ZnxCd1−xSe (x = 0.125)/InP interface, pseudomorphic on InAs0.6875Sb0.3125(001); ML-HSE06 + SOC (remark: this method failed a lab check); valence band offset ΔE_v (positive if lower in the second layer) -0.47 eV
Al0.625Ga0.375As0.0625Sb0.9375/Zn0.375Cd0.1875Mg0.4375S0.375Se0.625 on Al0.5Ga0.5Sb(001); ML-HSE06 + SOC (remark: this method failed a lab check); conduction band offset ΔE_c (positive if lower in the first layer) -0.65 eV
Pt with Pb in solid solution (600 K); ML-r2SCAN; ΔG_seg at grain boundaries -0.58 eV
hexagonal HfIr3B2 (space group P6/mmm); ML-r2SCAN; ω_p 4.99 eV